Approximate values from a learned model for known or invented materials.

ML-DFT (r2SCAN) predicts that Sn and Na on each other's sites in Sn5Na6Rb4Se15 in P21/m, no. 11 (charge: 0) has an energy to exchange two nearby atoms of 1.5 eV.
ML-DFT (r2SCAN) gives Mg and Hf on each other's sites in ReGa4Mg2Hf4 in Cmmm, no. 65 (charge: 0) an energy to exchange two nearby atoms of 0.7 eV.
ML-DFT (r2SCAN) predicts that Ga and Ni on each other's sites in ONi2Ga9 in P6/mmm, no. 191 (charge: 0) has an energy to exchange two nearby atoms of 1.6 eV.
ML-DFT (r2SCAN) gives Ga and Sn on each other's sites in Sn3GaPt4Y2 in P-4m2, no. 115 (charge: 0) an energy to exchange two nearby atoms of -0.2 eV.
ML-DFT (r2SCAN) gives Cu and Zn on each other's sites in ZnCuAgTeS4 in P1 (charge: 0) an energy to exchange two nearby atoms of 0.0 eV.
ML-DFT (r2SCAN) gives Ag and Zn on each other's sites in Ag3Zn6AlB2Se12 in P21/m, no. 11 (charge: 0) an energy to exchange two nearby atoms of 0.3 eV.
ML-DFT (r2SCAN) gives Sn and C on each other's sites in ScZr2SnC in P4/mmm (charge: 0) an energy to exchange two nearby atoms of 5.5 eV.
ML-DFT (r2SCAN) predicts that Y and In on each other's sites in In5Y6N in R-3c, no. 167 (charge: 0) has an energy to exchange two nearby atoms of 2.3 eV.
ML-DFT (r2SCAN) predicts that Co and Fe on each other's sites in Fe3Co13 in R3c (charge: 0) has an energy to exchange two nearby atoms of -0.1 eV.
ML-DFT (r2SCAN) gives Al and Li on each other's sites in AlTlLi2O4 in I-42m, no. 121 (charge: 0) an energy to exchange two nearby atoms of 1.6 eV.
ML-DFT (r2SCAN) predicts that Cu and Al on each other's sites in AlZnCuSr in R3m, no. 160 (charge: 0) has an energy to exchange two nearby atoms of 0.3 eV.
ML-DFT (r2SCAN) gives Rh and Mn on each other's sites in RhMn3 in Pm-3m, no. 221 (charge: 0) an energy to exchange two nearby atoms of 0.6 eV.